Rough figures, taken from calculations and perturbed at random

formula & space group & system & method & remark & result \\
\hline
hexagonal GaN & - & Zn_Ga-V_Ga complex & approximate HSE06 & Zn_Ga–v_Ga can rearrange into a lower defect & thermodynamic charge transition level (-2/-3) from the valence band 1.69 eV \\
monoclinic HfO2 & - & Lu_Hf-Ta_Hf pair & approximate HSE06 & - & transition level above valence band (0/-1) 3.96 eV \\
4H-SiC & P63mc & vacancy of Si next to a vacancy of Si & approximate HSE06 & v_Si–v_Si(-1) can rearrange into a lower defect; v_Si–v_Si(-2) can rearrange into a lower defect; the host may rearrange around v_Si–v_Si(-1) & transition level above valence band (-1/-2) 1.73 eV \\
beta-Si3N4 & P63/m & C on Si's site next to Mg on Si's site & approximate HSE06 & some electrons of C_Si–Mg_Si(-4) may be the host's own; C_Si–Mg_Si(-4) may not be converged & transition level for -2/-4 relative to the VBM 4.6 eV \\